# Machine-learning estimates for real and hypothetical materials (not simulated directly)

Calculations on the TiS2–1L PtTe2 interface with ML-r²SCAN+rVV10 yield a Wad (unrelaxed) of 0.31 J m⁻². Calculations on In on Cu's site in CuIn3P2Se2 in P-4m2 (in the growth that favours it most) with ML-r²SCAN with HSE06 band edges (remark: further charges may be stable) yield a formation energy with the Fermi level at midgap of 0.13 eV.